{"compound": "Cl8K7Tl", "space_group": "Pccn", "method": "ML-r²SCAN+rVV10", "bulk elastic modulus [GPa]": 20.7}
{"compound": "S12SbSi2Y15", "space_group": "I4/mmm", "method": "ML-r²SCAN+rVV10", "bulk elastic modulus [GPa]": 90}
{"compound": "BaCoMnP2", "space_group": "I-4m2", "method": "ML-DFT-PBEsol", "bulk elastic modulus [GPa]": 95}
{"compound": "OS5Zr3", "space_group": "P31m", "method": "ML-r²SCAN+rVV10", "bulk elastic modulus [GPa]": 43.1}